ML estimates for possibly hypothetical materials (not simulated directly):

[ML-r2SCAN with HSE06 band edges] ordered SrZr0.5Ti0.5O3 [No. 160], lanthanum dopant on a strontium site, Δμ at the growth limit of lowest defect ΔHf (remark: further charges may be stable): formation energy with the Fermi level at midgap = -1.59 eV
[ML-r2SCAN with HSE06 band edges] InAs(100) covered by HfPd3 (remark: this method failed a lab check): Ec − EF at the interface = -0.31 eV